LaSi2AgSn2Se8 (Immm, orthorhombic) was studied in ML-GW (G0W0@r2SCAN), where its estimated band gap equals 1.83 eV. Within ML-hybrid DFT (HSE06), Pd3ZnK2F12 (C2/m, monoclinic) is found to have an estimated band gap of 2.41 eV. TiHf2MnS6 (R3, rhombohedral) was studied in ML-hybrid DFT (HSE06), where its estimated band gap equals 1.24 eV. Within ML-hybrid DFT (HSE06), Zr2MoSrN4 (Imma, orthorhombic) is found to have an estimated band gap of 0.00 eV.